Predictions of a model fitted to DFT for real and hypothetical materials (not simulated directly)

We ran ML-r2SCAN+rVV10 on a (311̄) slab of monoclinic InP₁₅Br₄₈ (space group Cm) and found that its surface energy is 0.15 J/m².
When the (331) surface of GaZn2 (space group Fm-3m) is calculated with ML-r²SCAN, the surface energy is 0.68 J/m².
We ran ML-r²SCAN on a (110) slab of monoclinic Ga₅Ge₂Bi (space group Cm) and found that its surface energy is 0.51 J/m².
When a (001) slab of monoclinic RhPdPaHf₅ (space group P2/m) is calculated with ML-r²SCAN, the surface energy is 1.78 J/m².